Estimates for ideal, clean interfaces

- ScGe(010) (Cmcm) deposited on Ba3As2O8(01-12) (R-3m): surrogate r2SCAN+rVV10 (remark: this method failed a lab check: work of separation) work of separation 1.03 J m-2
- PtCoO2(01-12) (R-3m) deposited on GaSe(0001) (P-6m2): surrogate r2SCAN+rVV10 (remark: this method failed a lab check: work of separation) work of separation 0.39 J m-2
- PtSi(011) (Pnma) deposited on Ti3AlC(111) (Pm-3m): surrogate r2SCAN+rVV10 work of separation 3.54 J m-2
- Pnma YScO3(110) on Fm-3m ThO2(110): surrogate r2SCAN+rVV10 work of separation 1.36 J m-2
- P6/mmm TiB2(10-12) on P4132 Ta3Al2C(100): surrogate r2SCAN+rVV10 work of separation 4.31 J m-2
- Ir(111) (Fm-3m) deposited on RbTmO2(0001) (R-3m): surrogate r2SCAN+rVV10 (remark: this method failed a lab check: work of separation) work of separation 0.55 J m-2
- P63/mmc Tc(10-11) on Im-3m Na(100): surrogate r2SCAN+rVV10 work of separation 1.39 J m-2
- Zr(10-10) (P6_3/mmc) deposited on ScB2(11-20) (P6/mmm): surrogate r2SCAN+rVV10 work of separation 4.2 J m-2